At the ML-DFT-r2SCAN level, ScIn₃F₆ [I4/m, No. 87] (300 K) shows an isotopically pure lattice thermal conductivity of 0.69 W m-1 K-1.
According to ML-r2SCAN with HSE06's shift, a-SiO₂-ZrO₂ (48 mol% ZrO₂, balance SiO₂) (remark: a learned potential made the glass; this method failed a lab check) has a predicted Tauc-plot optical bandgap of 5.60 eV.